{"compound": "amorphous Si55La45 oxynitride with 40% N", "method": "ML-r2SCAN", "remark": "a learned potential made the glass", "predicted band gap including tail states [eV]": 3.11}
{"compound": "amorphous silicon yttrium oxynitride (Si0.59Y0.41O0.993N0.535)", "method": "ML-HSE06", "remark": "a learned potential made the glass", "predicted band gap including tail states [eV]": 4.42}
{"compound": "amorphous indium lanthanum tantalum oxynitride (In0.59La0.33Ta0.08O1.189N0.261)", "method": "ML-HSE06", "remark": "a learned potential made the glass", "predicted band gap including tail states [eV]": 3.15}
{"compound": "amorphous As23S7Se27Te43", "method": "ML-r²SCAN+D3", "remark": "a learned potential made the glass", "predicted E_g (without band tails) [eV]": 1.15}
{"compound": "amorphous Se0.77Si0.12Sb0.11", "method": "ML-r²SCAN+D3", "remark": "a learned potential made the glass", "predicted E_g (without band tails) [eV]": 1.52}
{"compound": "amorphous Se0.37S0.33Sb0.16Ge0.14", "method": "ML-HSE06", "remark": "a learned potential made the glass", "predicted E_g (without band tails) [eV]": 2.41}
{"compound": "amorphous Sr0.59Ta0.2Mg0.17Si0.04O1.34", "method": "ML-HSE06", "remark": "a learned potential made the glass", "predicted band gap including tail states [eV]": 4.66}
{"compound": "amorphous germanium tantalum yttrium oxynitride (Ge0.72Ta0.18Y0.1O1.041N0.666)", "method": "ML-HSE06", "remark": "a learned potential made the glass", "predicted band gap including tail states [eV]": 3.44}
{"compound": "amorphous Si61Mg39 oxynitride with 33% N", "method": "ML-r2SCAN", "remark": "a learned potential made the glass", "predicted band gap including tail states [eV]": 3.34}
{"compound": "amorphous silicon yttrium aluminum oxynitride (Si0.55Y0.39Al0.06O1.226N0.366)", "method": "ML-r2SCAN", "remark": "a learned potential made the glass", "predicted band gap including tail states [eV]": 3.72}
{"compound": "amorphous As21Ge30Si9Te34Se6", "method": "ML-HSE06", "remark": "a learned potential made the glass", "predicted E_g (without band tails) [eV]": 1.44}
{"compound": "amorphous Si0.8Ta0.13La0.07Ox", "method": "ML-HSE06", "remark": "a learned potential made the glass", "predicted band gap including tail states [eV]": 5.52}